Estimates, from a fitted model

For each compound: ML-estimated fundamental gap [eV]; ML-estimated formation enthalpy per atom [eV/atom]; ML-estimated Debye temperature [K]
GaAs0.9934C0.0066 is 1.36, -0.40, 340
Cu₂ZnSn₀.₄₈Ge₀.₅₂S₄ is 1.78, -0.58, 330
Hf₀.₈Sn₀.₂Se₂ is 0.93, -1.25, 190
Er₂K₃P₃O₁₂ is 6.94, -3.09, 430
TiCo₀.₇Ni₀.₃O₃ is 2.20, -2.49, 570
Ho3Mg0.25Ba0.25SiS7 [P63] is 2.73, -1.93, 300
ZrGeTe₃.₉₉S₀.₀₁ is 0.53, -0.62, 180
GaP₀.₆₂Sb₀.₃₈ is 1.56, -0.38, 360